Properties predicted by machine learning for real and hypothetical materials:

- trigonal Rb5Sc3Tl9In3Cu2Au in P-3m1, no. 164: ML-r2SCAN shear modulus 13.1 GPa